Estimated by a model fitted to DFT

{"compound": "alpha-quartz GeO2", "system": "complex of iodine at an oxygen site and lutetium at a germanium site", "method": "ML-estimated HSE06", "defect-pair binding energy for I_O(+1) + Lu_Ge(+1) → I_O–Lu_Ge(+2) [eV]": 1.95}
{"compound": "beta-Ga2O3", "system": "nearest-neighbor pair of Se replacing an O atom and Ca in place of one Ga atom", "method": "ML-estimated HSE06", "energy gain upon Ca_Ga(-1) + Se_O(0) → Ca_Ga–Se_O(-1) [eV]": -0.15}
{"compound": "α-quartz SiO2", "space_group": "P3221", "system": "Li interstitial in the first coordination shell of the O_i defect", "method": "estimated HSE06", "remark": "shallow levels aren't counted", "transition level above valence band (0/-1) [eV]": 3.18}
{"compound": "rhombohedral YOF", "system": "interstitial Ti, q = +2", "method": "ML-predicted HSE06", "migration energy [eV]": 1.72}